an ML model of a dielectric-dependent hybrid + SOC predicts that the SrZr0.5Ti0.5O3/Na0.5Ag0.5SbO3 interface, coherently strained to (001)-oriented SrZrO3 (remark: this method failed a lab check) has a hole barrier from the first layer into the second of -0.68 eV. an ML model of a dielectric-dependent hybrid + SOC gives the β-(Al0.625Ga0.375)2O3/β-(In0.125Ga0.875)2O3 interface, coherently strained to (010)-oriented β-Al1.25Ga0.75O3 (remark: this method failed a lab check) a hole barrier from the first layer into the second of -0.10 eV. an ML model of a dielectric-dependent hybrid + SOC predicts that the calcium stannate/KTa0.5Nb0.5O3 interface, coherently strained to (001)-oriented LaScO3 (remark: this method failed a lab check) has a hole barrier from the first layer into the second of -0.73 eV. an ML model of a dielectric-dependent hybrid + SOC gives the BaHf0.25Zr0.75O3/La0.5Y0.5Al0.25Lu0.75O3 interface, coherently strained to (001)-oriented GdScO3 (remark: this method failed a lab check) a hole barrier from the first layer into the second of -0.89 eV. an ML model of a dielectric-dependent hybrid + SOC predicts that the β-ScY0.5Lu0.5O3/β-Al0.25In0.5Ga1.25O3 interface, coherently strained to (−201)-oriented β-AlIn0.5Ga0.5O3 (remark: this method failed a lab check) has a hole barrier from the first layer into the second of 0.11 eV. an ML model of a dielectric-dependent hybrid + SOC predicts that the β-Al0.25In0.5Ga1.25O3/β-Al1.25In0.5Ga0.25O3 interface, coherently strained to (001)-oriented β-Al1.25Ga0.75O3 (remark: this method failed a lab check) has a hole barrier from the first layer into the second of 0.30 eV. an ML model of a dielectric-dependent hybrid + SOC gives the LaAl0.75Sc0.25O3/BiAl0.25Sc0.75O3 interface, coherently strained to (001)-oriented NdGaO3 (remark: this method failed a lab check) a hole barrier from the first layer into the second of -1.13 eV. an ML model of a dielectric-dependent hybrid + SOC predicts that the sodium niobate/KNb0.5Sb0.5O3 interface, coherently strained to (001)-oriented SrTiO3 (remark: this method failed a lab check) has a hole barrier from the first layer into the second of 0.34 eV. an ML model of a dielectric-dependent hybrid + SOC gives the sodium tantalate/La0.5Bi0.5ScO3 interface, coherently strained to (001)-oriented SrTiO3 (remark: this method failed a lab check) a hole barrier from the first layer into the second of -1.13 eV. an ML model of a dielectric-dependent hybrid + SOC predicts that NaTaO3/CaSnO3 on SrTiO3(001) (remark: this method failed a lab check) has a hole barrier from the first layer into the second of 0.42 eV. an ML model of a dielectric-dependent hybrid + SOC gives the β-Al0.5In0.25Ga1.25O3/β-(Al0.625Ga0.375)2O3 interface, coherently strained to (−201)-oriented β-In0.25Ga1.75O3 (remark: this method failed a lab check) a hole barrier from the first layer into the second of 0.36 eV. an ML model of a dielectric-dependent hybrid + SOC predicts that the LaGa0.25Sc0.75O3/bismuth scandate interface, coherently strained to (001)-oriented AgNbO3 (remark: this method failed a lab check) has a hole barrier from the first layer into the second of -0.99 eV. an ML model of a dielectric-dependent hybrid + SOC gives the β-Al1.25In0.5Ga0.25O3/β-Al0.75In0.25GaO3 interface, coherently strained to (010)-oriented β-Al0.25In0.25Ga1.5O3 (remark: this method failed a lab check) a hole barrier from the first layer into the second of -0.18 eV. an ML model of a dielectric-dependent hybrid + SOC predicts that the β-Ga2O3/β-(Al0.75Ga0.25)2O3 interface, coherently strained to (001)-oriented β-Ga2O3 (remark: this method failed a lab check) has a hole barrier from the first layer into the second of 0.28 eV. an ML model of a dielectric-dependent hybrid + SOC gives the β-Al0.25In0.5Ga1.25O3/β-(Al0.125Ga0.875)2O3 interface, coherently strained to (−201)-oriented β-Al1.25In0.5Ga0.25O3 (remark: this method failed a lab check) a hole barrier from the first layer into the second of 0.33 eV. an ML model of a dielectric-dependent hybrid + SOC predicts that the SrSn0.25Ti0.75O3/SrZr0.25Ti0.75O3 interface, coherently strained to (001)-oriented CaZr0.5Ge0.5O3 (remark: this method failed a lab check) has a hole barrier from the first layer into the second of -0.01 eV.